Estimates from a network trained on simulations (not calculations)

Crystal, Symmetry, Method, Debye temperature from the mean lattice vibrational frequency [K]
triclinic PbSbF7, P-1, ML-r2SCAN+rVV10, 536
orthorhombic Be2Si, Pnma, ML-r²SCAN, 742
Ca5Bi2P6, Pbam, ML-r²SCAN, 354
tetragonal MnMo2Au3, P4/mmm, ML-r²SCAN, 255
orthorhombic TlPbCl3, Pnma, ML-r2SCAN+rVV10, 181
tetragonal AgGa2AsS2, I-4m2, ML-r2SCAN+rVV10, 361
Al2TiGeN4, Pmn21, ML-r²SCAN, 880
orthorhombic LiMg(SO4)Cl, Pnma, ML-r²SCAN, 854
triclinic ordered Mg0.5Zn0.5SiAs2, P-1, ML-r²SCAN, 419
orthorhombic LiZn(TeO4)F, Pnma, ML-r²SCAN, 664
triclinic CuSi2O4(OH), P-1, ML-r2SCAN+U, 1217
cubic Li2Al2Co3Ni13P24, Pm-3m, ML-r²SCAN, 527
rhombohedral Sr3Bi2Te6, R-3m, ML-r2SCAN+rVV10, 173
Cu2AgInSe4, I-42m, ML-r²SCAN, 253
ScSbCu, P63mc, ML-r²SCAN, 284
orthorhombic Cu2MnSiSe2S2, Fmm2, ML-r²SCAN, 383